Surrogate-model predictions

[ML-r²SCAN+rVV10] orthorhombic Bi2GeO5(100) with a hexagonal PbI2(0001) [4H polytype] overlayer: interface separation energy = 0.2 J m-2
[ML-r²SCAN+rVV10] P2/c InTaO4(110) on Fm-3m NaBr(110): interface separation energy = 0.5 J m-2
[ML-r²SCAN+rVV10] trigonal Ta2N(0001) with a cubic Ir(100) overlayer: interface separation energy = 7.6 J m-2
[ML-r²SCAN+rVV10] orthorhombic ScAlN2(110) [wurtzite (10-10)] with a cubic TiN(100) overlayer (remark: this method failed a lab check: work of separation): interface separation energy = 1.5 J m-2
[ML-r²SCAN+rVV10] cubic InSb(111)A with a cubic LaRh2(111) overlayer (remark: this method failed a lab check: work of separation): interface separation energy = 2 J m-2
[ML-r²SCAN+rVV10] R-3c Ga2O3(01-12) on R-3m B6O(01-12): interface separation energy = 3 J m-2
[ML-r²SCAN+rVV10] cubic ScB12(110) with a cubic V(100) overlayer: interface separation energy = 6.3 J m-2
[ML-r²SCAN+rVV10] Cmcm TaB(001) on Pnnm PtO2(010) (remark: this method failed a lab check: work of separation): interface separation energy = 5.7 J m-2
[ML-r²SCAN+rVV10] In(101) on LaInO3(010) (orthorhombic perovskite structure) (remark: this method failed a lab check: a work of adhesion's change between two substrates): work of interfacial separation per unit area = 2 J m-2
[ML-r²SCAN+rVV10] cubic Ni(100) with a monoclinic MoTe2(001) overlayer: interface separation energy = 1.7 J m-2
[ML-r²SCAN+rVV10] cubic ZnGa2O4(111) with a tetragonal MgF2(110) overlayer: interface separation energy = 1.2 J m-2
[ML-r²SCAN+rVV10] hexagonal Sr(10-10) with a cubic Ag(100) overlayer: interface separation energy = 1.5 J m-2
[ML-r²SCAN+rVV10] Fm-3m LuS(100) on Fm-3m Na2Te(111) (remark: this method failed a lab check: work of separation): interface separation energy = 0.3 J m-2
[ML-r²SCAN+rVV10] cubic Cr(100) with a tetragonal Nb4N5(001) overlayer: interface separation energy = 2.5 J m-2
[ML-r²SCAN+rVV10] orthorhombic Cu2ZnSiS4(110) with a tetragonal MoSi2(001) overlayer (remark: this method failed a lab check: work of separation): interface separation energy = 1.1 J m-2
[ML-r²SCAN+rVV10] cubic FeCo(110) with a W(110) (Im-3m) overlayer: interface separation energy = 5.4 J m-2
[ML-r²SCAN+rVV10] orthorhombic CoAsS(010) with an orthorhombic LaScO3(100) overlayer: interface separation energy = 1.1 J m-2
[ML-r²SCAN+rVV10] rhombohedral GeTe(11-20) with a tetragonal ZnP2(001) overlayer: interface separation energy = 0.5 J m-2
[ML-r²SCAN+rVV10] cubic TiRe(110) with a hexagonal LaCu2(10-11) overlayer: interface separation energy = 3.2 J m-2
[ML-r²SCAN+rVV10] tetragonal RuO2(101) with a tetragonal Ta3B2(111) overlayer: interface separation energy = 4.8 J m-2
[ML-r²SCAN+rVV10] orthorhombic Y3GaO6(110) with a trigonal ZrTe2(0001) overlayer (remark: this method failed a lab check: work of separation): interface separation energy = 0.4 J m-2
[ML-r²SCAN+rVV10] trigonal MgI2(0001) with a cubic PrCd(111) overlayer (remark: this method failed a lab check: work of separation): interface separation energy = 0.4 J m-2
[ML-r²SCAN+rVV10] rhombohedral RbYS2(10-14) with a hexagonal Tb(0001) overlayer (remark: this method failed a lab check: work of separation): interface separation energy = 1 J m-2
[ML-r²SCAN+rVV10] Fm-3m Au(111) on P21 HfZrO4(001) [ferroelectric hafnia (100)] (remark: this method failed a lab check: work of separation): interface separation energy = 0.8 J m-2
[ML-r²SCAN+rVV10] cubic Li2Se(111) with a cubic CuI(111)A overlayer: interface separation energy = 0.5 J m-2
[ML-r²SCAN+rVV10] P42/mnm RuO2(100) on Pnma Sb2S3(100) (remark: this method failed a lab check: work of separation): interface separation energy = 0.6 J m-2
[ML-r²SCAN+rVV10] cubic Ca3SnO(100) with a cubic Nb(100) overlayer (remark: this method failed a lab check: work of separation): interface separation energy = 1.5 J m-2
[ML-r²SCAN+rVV10] P4/mmm FePt(001) on I41/a BaWO4(112) (remark: this method failed a lab check: work of separation): interface separation energy = 1 J m-2
[ML-r²SCAN+rVV10] trigonal Ti2O(0001) with a cubic ScAl3(111) overlayer: interface separation energy = 3.9 J m-2
[ML-r²SCAN+rVV10] Pm-3m RuAl(100) on C2/m CuAl(11-2): interface separation energy = 5.4 J m-2
[ML-r²SCAN+rVV10] orthorhombic TiB(001) with a cubic V3Si(110) overlayer: interface separation energy = 5.8 J m-2
[ML-r²SCAN+rVV10] tetragonal CoPt(001) with a monoclinic Pt3Si(110) overlayer: interface separation energy = 4.3 J m-2